ML estimates

When Al3Sc(111) on a ZrO2(001) (baddeleyite type) substrate is calculated with ML-r2SCAN+rVV10 with HSE06 band edges, the electron injection barrier is 0.93 eV.
We ran ML-r2SCAN+rVV10 with HSE06 band edges on Pt(111) on YOF(0001) (rhombohedral oxyfluoride structure) and found that its electron injection barrier is 4.34 eV.
When Sn(100) on WO3(−101) (monoclinic tungsten trioxide structure) is calculated with ML-r2SCAN+rVV10 with HSE06 band edges, the electron injection barrier is 0.00 eV.
We ran ML-r2SCAN+rVV10 with HSE06 band edges on Os(0001) on an orthorhombic perovskite-type YAlO3(100) substrate and found that its electron injection barrier is 3.53 eV.
We ran ML-r2SCAN+rVV10 with HSE06 band edges on Sr(001) on SiO2(110) (rutile structure) and found that its electron injection barrier is 2.38 eV.
We ran ML-r2SCAN+rVV10 with HSE06 band edges on CuZn(110) on a matlockite-type LaOCl(001) substrate and found that its electron injection barrier is 2.13 eV.
We ran ML-r2SCAN+rVV10 with HSE06 band edges on Zn(0001) on an Al2O3(0001) (corundum type) substrate and found that its electron injection barrier is 4.88 eV.
We ran ML-r2SCAN+rVV10 with HSE06 band edges on Cu(001) on a scheelite-type CaMoO4(112) substrate and found that its electron injection barrier is 0.63 eV.
We ran ML-r2SCAN+rVV10 with HSE06 band edges on In(101) on a rock salt-type LiF(001) substrate and found that its electron injection barrier is 5.87 eV.
We ran ML-r2SCAN+rVV10 with HSE06 band edges on Sn(100) on a rock salt-type LiCl(001) substrate and found that its electron injection barrier is 4.02 eV.
We ran ML-r2SCAN+rVV10 with HSE06 band edges on CuZn(110) on a rhombohedral oxyfluoride-type YOF(0001) substrate and found that its electron injection barrier is 3.22 eV.
We ran ML-r2SCAN+rVV10 with HSE06 band edges on W(110) on a rock salt-type KBr(001) substrate and found that its electron injection barrier is 1.99 eV.
We ran ML-r2SCAN+rVV10 with HSE06 band edges on Pd(001) on a matlockite-type LaOCl(001) substrate and found that its electron injection barrier is 2.13 eV.
We ran ML-r2SCAN+rVV10 with HSE06 band edges on Bi(0001) on YAlO3(100) (orthorhombic perovskite structure) and found that its electron injection barrier is 3.62 eV.
When CoAl(110) on a TiO2(001) (anatase type) substrate is calculated with ML-r2SCAN+rVV10 with HSE06 band edges, the electron injection barrier is 0.17 eV.
When Ag(001) on a delafossite-type CuAlO2(01−12) substrate is calculated with ML-r2SCAN+rVV10 with HSE06 band edges, the electron injection barrier is 1.45 eV.